Predictions of a model fitted to DFT for known or invented materials (not simulated directly):

We ran ML-r2SCAN+rVV10 on KCeThTe6 (Amm2) and found that its formation enthalpy is -1.26 eV atom⁻¹.